Estimated by a model fitted to DFT

Formula  Space group  System  Method  Remark  Result
wurtzite GaN  -  single Ca atom replacing Ga with N at an interstitial site as its nearest neighbour  ML-predicted HSE06  shallow levels aren't counted  ε(+1/0) referenced to the valence band edge 0.96 eV
α-Al2O3  R-3c  Al vacancy with the V_Al defect as its nearest neighbour  estimated HSE06  -  binding energy with the Fermi level at the conduction band's bottom -2.18 eV
diamond cubic Si  Fd-3m  Pt at a Si site next to a Cl atom at an interstitial site  estimated HSE06  -  binding energy (Fermi level at the valence band's top) 0.52 eV
wurtzite ZnO  -  nearest-neighbor pair of a beryllium atom occupying a zinc site and an Ag_Zn substitution  surrogate HSE06  -  defect-pair binding energy for Ag_Zn(0) + Be_Zn(0) → Ag_Zn–Be_Zn(0) 0.32 eV
zinc-blende GaP  -  vacant P site immediately neighbouring S occupying one P site  ML-estimated HSE06  -  reaction energy gain for S_P(+1) + v_P(-1) → S_P–v_P(0) 0.59 eV
SiC  P63mc  -2 state of vacancy-assisted Cu on C sites (with V_C), 4H  surrogate r2SCAN  -  migration energy 3.78 eV
zinc-blende SiGe  -  B on Si's site next to interstitial N, an ordered alloy  ML-predicted HSE06  -  equilibrium binding energy at the conduction band's bottom -0.11 eV
rock-salt MgO  -  C on O's site next to F on O's site  ML-estimated HSE06  -  binding energy of the +7 complex -2.2 eV
monoclinic HfO2  -  nickel atom occupying a hafnium site beside a carbon atom occupying a hafnium site  ML-predicted HSE06  -  binding energy (positive if they attract) (between neutral defects) 0.97 eV
HfZrO4  Pc  Na_Zr-Sc_Zr pair, an ordered alloy  ML-predicted HSE06  -  binding energy of the -1 complex 0.58 eV
zinc-blende ZnSe  -  complex of Li substituting for Zn and a F_i interstitial  ML-predicted HSE06  shallow levels aren't counted  -1/-2 level relative to the VBM 0.88 eV
CdTe  -  Co interstitial, q = 0, zinc-blende  estimated r2SCAN  -  energy barrier for diffusion (excluding formation) 0.34 eV